Estimated by a model fitted to DFT

TaN(10-10) (P-6m2)/orthorhombic BiInO3(100) stack by estimated r2SCAN+rVV10 (remark: this method failed a lab check: work of separation) => work of separation W_sep 1.47 J/m^2
Pmmn CuTe(001) on I41md TaP(001) by estimated r2SCAN+rVV10 => work of separation W_sep 2.35 J/m^2
rhombohedral Al4C3(0001)/trigonal HfSe2(0001) stack by estimated r2SCAN+rVV10 => work of separation W_sep 0.41 J/m^2
hexagonal WB2(10-12)/MAX-phase Ti2GaN(0001) stack by estimated r2SCAN+rVV10 => work of separation W_sep 5.28 J/m^2
cubic LuPd(110)/tetragonal FePt(101) stack by estimated r2SCAN+rVV10 => work of separation W_sep 3.46 J/m^2
P63/mmc NiSb(10-10) on Fm-3m BaTe(100) by estimated r2SCAN+rVV10 (remark: this method failed a lab check: work of separation) => work of separation W_sep 0.44 J/m^2
Pm-3m TmAu(100) on Pm-3m TmMg(100) by estimated r2SCAN+rVV10 => work of separation W_sep 2.9 J/m^2
antifluorite Rh2P(110)/AlB2-type YSi2(11-20) stack by estimated r2SCAN+rVV10 => work of separation W_sep 2.68 J/m^2
cubic YH2(110)/cubic LiBr(110) stack by estimated r2SCAN+rVV10 (remark: this method failed a lab check: work of separation) => work of separation W_sep 0.83 J/m^2
orthorhombic Ag2SeO4(001)/SiC(111)B (F-43m) stack by estimated r2SCAN+rVV10 => work of separation W_sep 4.23 J/m^2
tetragonal V5Si3(100)/tetragonal Mo5Si3(100) stack by estimated r2SCAN+rVV10 => work of separation W_sep 5.93 J/m^2
tetragonal HfH2(112)/trigonal SrMg2Bi2(0001) stack by estimated r2SCAN+rVV10 (remark: this method failed a lab check: work of separation) => work of separation W_sep 1.36 J/m^2
Sc(0001)/ZrO2(001) (baddeleyite structure) stack by estimated r2SCAN+rVV10 (remark: this method failed a lab check: a work of adhesion's change between two substrates) => work of separation W_sep 2.68 J/m^2
orthorhombic YGe(010)/orthorhombic SrCaSi(001) stack by estimated r2SCAN+rVV10 (remark: this method failed a lab check: work of separation) => work of separation W_sep 1.23 J/m^2
rutile IrO2(110)/hexagonal Pd2Ge(10-10) stack by estimated r2SCAN+rVV10 => work of separation W_sep 2.14 J/m^2
tetragonal RbN3(001)/h-YInO3(10-10) stack by estimated r2SCAN+rVV10 => work of separation W_sep 0.68 J/m^2
L12 VRh3(110)/tetragonal Ir3Si(101) stack by estimated r2SCAN+rVV10 => work of separation W_sep 4.96 J/m^2
cubic Ir(100)/cubic ZnSe2(100) stack by estimated r2SCAN+rVV10 (remark: this method failed a lab check: work of separation) => work of separation W_sep 2.9 J/m^2
rhombohedral Ni3S2(10-11)/rhombohedral NiCl2(0001) stack by estimated r2SCAN+rVV10 (remark: this method failed a lab check: work of separation) => work of separation W_sep 0.32 J/m^2
tetragonal PdHg(110)/perovskite Ti3AlC(100) stack by estimated r2SCAN+rVV10 => work of separation W_sep 2.58 J/m^2
Pnma ScAlO3(100) on Fm-3m RbBr(110) by estimated r2SCAN+rVV10 => work of separation W_sep 0.89 J/m^2
P63/mmc BaAgSb(10-10) on Pm-3m CsAu(110) by estimated r2SCAN+rVV10 => work of separation W_sep 0.48 J/m^2
I4/mcm W2B(211) on P4mm PbTiO3(100) by estimated r2SCAN+rVV10 (remark: this method failed a lab check: work of separation) => work of separation W_sep 2.38 J/m^2
B2 YAg(110)/cubic Lu2Ti2O7(110) stack by estimated r2SCAN+rVV10 (remark: this method failed a lab check: work of separation) => work of separation W_sep 1.85 J/m^2